Approximate values from a learned model for materials that may not exist (not simulated directly)

Within ML-r²SCAN+rVV10 and r²SCAN, orthorhombic cadmium selenogallate (space group Pnma) is found to have a total infrared intensity of 1299 km/mol.
tetragonal Pt9CoMn2 (space group P4/mmm) was studied in ML-r2SCAN meta-GGA, where its elastic constant (C11) equals 322 GPa.
Within ML-r2SCAN meta-GGA, ScMgZrRu (space group Amm2) is found to have an interband ε2 (0.5 eV) of 64.
Within ML-r2SCAN meta-GGA, orthorhombic AuRuIrHg2CrS8 (space group Imma) is found to have an isochoric specific heat at 298 K of 0.26 J/(g K).
rhombohedral TaCrMn2O6 (space group R3) (absolute temperature 300 K) was studied in ML-r²SCAN+U, where its frequency below which heat is carried (90%) equals 155 cm-1.
PtCoO2(0001) grown on Os(0001) was studied in ML-r²SCAN+rVV10, where its contact potential equals -0.4 eV.
Within ML-r2SCAN meta-GGA, triclinic Sc4ZrHfO10 (space group P-1) is found to have a predicted least direct gap of 4.4 eV.
tetragonal Sn2ScLa2 (space group P4/mbm) was studied in ML-r2SCAN meta-GGA, where its elastic constant (C11) equals 105 GPa.